Estimates from a network trained on simulations for known or invented materials (not simulated directly):

ML-r2SCAN+rVV10 and r2SCAN run on Pb15ZrO17 (Pmm2) finished: m*_pol (electron) = 0.54 m_0
ML-r2SCAN run on SrNi2O6 (P-31m) finished: estimated direct band gap deformation potential ∂Eg,dir/∂ln V = -0.42 eV
ML-r2SCAN run on RhSn2 (I4/mcm) finished: lowest plasmon frequency = 15.5 eV
ML-r2SCAN run on Y4Zr3S8 (I4/mmm) finished: crystal binding energy relative to isolated atoms = 5.86 eV atom⁻¹
ML-r2SCAN run on TlSrO2Br (P21/m) finished: total IR intensity = 2103 km/mol
ML-r2SCAN run on Y3MgScB6 (Immm) finished: unscreened free-carrier plasma energy ħω_p = 3.24 eV
ML-r2SCAN+rVV10 run on Al4(P2S6)3 (C2), at 300 K finished: mode-heat-capacity-weighted average anharmonic linewidth as a percentage of frequency = 1.39
ML-r2SCAN+rVV10 run on CaZrSb2 (R-3m) finished: solar absorptance at zero transmittance = 56.5 %